Q: What does ML-r2SCAN, quasi-harmonic to first order give for SrNiZn3 (No. 63)?
A: The mean linear thermal expansion at 300 K by r2SCAN is 17.5 10⁻⁶/K.

Task: estimate the ML-HSE06 result for a (0 0 1)-oriented C3H4N2OS surface (No. 14) (from the bulk band edges).
Answer: ionization potential 6.55 eV

Task: estimate the ML-r2SCAN+U result for a (1 0 -1)-oriented CaMo3(BO3)4 surface (No. 5).
Answer: surface energy 1.12 J/m²

Task: estimate the ML-r²SCAN result for a (0 1 0)-oriented Na5Ag3S4 surface (No. 49).
Answer: ionization potential 4.25 eV